compound & symmetry & functional & Im ε$_{inter}$ at ħω = 1.5 eV \\
\hline
ordered MgPtGa$_{0.5}$Al$_{1.5}$ & No. 8 & ML-DFT (r2SCAN) & 20 \\
CoGa$_4$Ir$_3$Y$_2$ & No. 115 & ML-DFT (r2SCAN) & 26 \\
AlLi$_3$Ni & No. 15 & ML-DFT (r2SCAN) & 13 \\
Al3CoAg2 & P21/m & ML-DFT (r2SCAN) & 23 \\
AgGaIn & No. 107 & ML-DFT (r2SCAN) & 33 \\
Rh4ZnGe2 & P4/mmm & ML-DFT (r2SCAN) & 16 \\
Hf5Co4Ru & P4/mmm & ML-DFT (r2SCAN) & 14 \\
AgAuSc$_2$ & No. 51 & ML-DFT (r2SCAN) & 9 \\
PdPtZr$_4$ & No. 124 & ML-DFT (r2SCAN) & 31 \\
Mg2Cd4Ir3Rh3N6 & Pmmm & ML-DFT (r2SCAN) & 12 \\
Al$_2$TiV & No. 123 & ML-DFT (r2SCAN) & 25 \\
Ca2MgPd3P4 & P-4m2 & ML-DFT (r2SCAN) & 11 \\
Al$_2$FeGe & No. 36 & ML-DFT (r2SCAN) & 27 \\
Co$_2$SbY$_5$ & No. 140 & ML-DFT (r2SCAN) & 23 \\
Sr7MnCu10Ir7S32 & Pmmm & ML-DFT (r2SCAN) & 3.9 \\
AsScSnZr & No. 186 & ML-DFT (r2SCAN) & 19 \\
Ba$_3$Se$_2$Te$_{13}$ & No. 47 & ML-r2SCAN+rVV10 & 13 \\
GaMg$_3$Pt$_2$ & No. 227 & ML-DFT (r2SCAN) & 26 \\
AgMgO$_2$ & No. 123 & ML-DFT (r2SCAN) & 1.7 \\
Ga$_2$IrZr$_6$ & No. 62 & ML-DFT (r2SCAN) & 26 \\
CoHfTaZn & No. 99 & ML-DFT (r2SCAN) & 24 \\
La$_4$LiMgSi$_9$Zn & No. 119 & ML-DFT (r2SCAN) & 25 \\
Al$_9$C$_3$Ge$_9$La$_{11}$Pd$_6$ & No. 123 & ML-DFT (r2SCAN) & 22 \\
HgLi & No. 221 & ML-DFT (r2SCAN) & 11 \\
CoPd6Zn & P4/mmm & ML-DFT (r2SCAN) & 30 \\
As$_2$Ti$_3$ & No. 83 & ML-DFT (r2SCAN) & 24 \\
BaCuSi3 & I4mm & ML-DFT (r2SCAN) & 18 \\
ScNi4Zn & F-43m & ML-DFT (r2SCAN) & 34 \\
In$_2$Y$_2$Zn & No. 127 & ML-DFT (r2SCAN) & 22 \\
In$_3$Pt$_{12}$Ti & No. 123 & ML-DFT (r2SCAN) & 40 \\
Ga$_2$LaPtY & No. 44 & ML-DFT (r2SCAN) & 24 \\
B$_2$CNb$_5$Sb$_2$ & No. 166 & ML-r2SCAN+rVV10 & 27 \\